Rough figures, taken from calculations and perturbed at random

approximate HSE06 predicts that Al replacing a Si atom next to Hf replacing a Si atom in β-Si3N4 has a binding energy of the -1 complex of 0.25 eV. approximate HSE06 gives a C atom occupying a P site next to the In vacancy in zinc-blende InP (remark: C_P–v_In(0) can rearrange into a lower defect; C_P–v_In can rearrange into a lower defect; v_In(0) can rearrange into a lower defect; the host may rearrange around v_In(0); v_In can rearrange into a lower defect) a binding energy for all-neutral constituents of 2.09 eV. approximate HSE06 predicts that Zr at a Si site beside a Sn atom occupying a Si site in quartz (SiO2) (space group P3221) has a neutral-state association energy of 0.51 eV. approximate HSE06 predicts that a complex of Ga substituting for Al and an O vacancy in alpha-Al2O3 (space group R-3c) has a binding energy of the -1 complex of 1.59 eV.